Approximate values from a learned model for materials that may not exist (not simulated directly)

Ti11N12 [#2], (21-1)-oriented surface by ML-r2SCAN => surface energy σ 1.45 J m⁻²
LiCrB14 [#74] by ML-r2SCAN => enthalpy of formation -0.12 eV per atom
FeNi3Pd2 [C2/m], (001) surface by ML-r2SCAN => vacuum work function 4.65 eV
tetragonal Ca4As2O (001) with an orthorhombic disilicon dinitride oxide (110) overlayer by ML-r2SCAN+rVV10 with HSE06 band edges => valence band step from the substrate to the film -2.75 eV